Formula; Theory; Remark; Result
amorphous Te94As6; ML-r2SCAN with HSE06's shift; "a learned potential made the glass; this method failed a lab check"; estimated Tauc optical gap 0.48 eV
LiAlSi(110) [F-43m]/MgTe2(110) [Pa-3] heterostructure; ML-r2SCAN+rVV10 with HSE06 band edges; -; valence-band offset (LiAlSi minus MgTe2) 1.03 eV